# Surrogate-model predictions for known or invented materials (not simulated directly)

Formula; Symmetry; Theory; Strongest infrared line's intensity [km/mol]
LiYP2O7; P21; ML-DFT (r2SCAN); 1220